Machine-learning estimates, not calculations

Crystal; Method; Remark; Interfacial work of separation [J/m²]
R-3m Y2C(10-14)/Fd-3m HfMo2(110) stack; surrogate r2SCAN+rVV10; -; 2.9
P63/mmc MnBi(10-10)/Fd-3m ZrW2(110) stack; surrogate r2SCAN+rVV10; -; 2.8
I41/amd YSi2(001)/P63mc ZnS(10-10) stack; surrogate r2SCAN+rVV10; this method failed a lab check: work of separation; 0.8
R3m KBrO3(11-20)/I-42d AgAlS2(110) stack; surrogate r2SCAN+rVV10; -; 0.7
P4/mmm TiAl(001)/R-3m RbTbS2(10-14) stack; surrogate r2SCAN+rVV10; this method failed a lab check: work of separation; 1.8
Im-3m Mo(110)/Fm-3m Th(111) stack; surrogate r2SCAN+rVV10; -; 3.6
Pbcn W2C(010)/I4/mmm BaO2(110) stack; surrogate r2SCAN+rVV10; this method failed a lab check: work of separation; 3
I4/mcm TiSb2(112)/P63/mmc Zr(0001) stack; surrogate r2SCAN+rVV10; -; 3.2
P63/mmc Er(0001)/P4/nmm BaZrN2(001) stack; surrogate r2SCAN+rVV10; this method failed a lab check: work of separation; 1.4
I41/amd Mo2N(001)/P6/mmm YCu5(0001) stack; surrogate r2SCAN+rVV10; -; 3.2
C2/m CuAl(10-1) on I41md NbP(101); surrogate r2SCAN+rVV10; -; 2.7
Pm-3m Ti3AlN(100) on R-3m Bi(01-12); surrogate r2SCAN+rVV10; -; 1.7
P6/mmm LaZn5(0001)/Pnma BaCl2(001) stack; surrogate r2SCAN+rVV10; this method failed a lab check: work of separation; 0.6
Fm-3m Cu(100)/P63/mcm Ti5Si3(0001) stack; surrogate r2SCAN+rVV10; -; 3.3
P4/mmm FePt(001)/P21/m In6S7(101) stack; surrogate r2SCAN+rVV10; this method failed a lab check: work of separation; 2.8
Cmcm VB(010)/P-3m1 TiTe2(0001) stack; surrogate r2SCAN+rVV10; -; 2.1
Imm2 Cu2SnTe3(101)/Cmce Ga(001) stack; surrogate r2SCAN+rVV10; -; 1
P63/mmc C(0001) on Fm-3m Mg2Ge(111); surrogate r2SCAN+rVV10; this method failed a lab check: work of separation; 0.4
Cmcm Fe3Al2Si4(021)/Pm-3m ScPt(110) stack; surrogate r2SCAN+rVV10; -; 2.9
I4/mcm CuAl2(110)/I-42d SiO2(101) stack; surrogate r2SCAN+rVV10; this method failed a lab check: work of separation; 2.3
Pbca PdSe2(001)/Pnma CsPbBr3(010) stack; surrogate r2SCAN+rVV10; -; 0.4
I-42d CdSiAs2(110)/I-42m Cu2ZnGeSe4(101) stack; surrogate r2SCAN+rVV10; -; 0.7
P63/mcm Sc5Si3(10-10)/R-3c FeBO3(10-11) stack; surrogate r2SCAN+rVV10; this method failed a lab check: work of separation; 3
interface between Ga(010) and TiO2-terminated SrTiO3(001); surrogate r2SCAN+rVV10; this method failed a lab check: a work of adhesion's change between two substrates; 0.8
Pm-3m SrTl(100) on Cmce KO(111); surrogate r2SCAN+rVV10; this method failed a lab check: work of separation; 0.5
Pnma GeSe(100)/Fdd2 Sr3As4(010) stack; surrogate r2SCAN+rVV10; -; 0.5
Pnma Ni2Si(001)/Fm-3m Au(111) stack; surrogate r2SCAN+rVV10; -; 2.8
P6/mmm ThNi2(0001)/Pbcn MgTe2O5(010) stack; surrogate r2SCAN+rVV10; this method failed a lab check: work of separation; 4.6
Cmc21 SrBi2Ta2O9(100) on Pa-3 RuS2(100); surrogate r2SCAN+rVV10; -; 1.5
P63/mmc Lu(0001)/Pm-3n W(100) stack; surrogate r2SCAN+rVV10; -; 4.3
P63/mmc CaIn2P2(10-12)/P4/nmm LaCuOS(101) stack; surrogate r2SCAN+rVV10; -; 1.5
Fm-3m La(100)/Pnma GdGaO3(001) stack; surrogate r2SCAN+rVV10; this method failed a lab check: work of separation; 2.4